Estimated by a model fitted to DFT

According to ML-estimated HSE06, one Be atom in place of a host Hf atom immediately neighbouring Y at a site normally held by Zr in Hf0.5Zr0.5O2 in hafnia's polar orthorhombic form, with Hf and Zr in alternate (001) planes (remark: shallow levels aren't counted) has a transition level below conduction band (-1/-3) of 3.8 eV.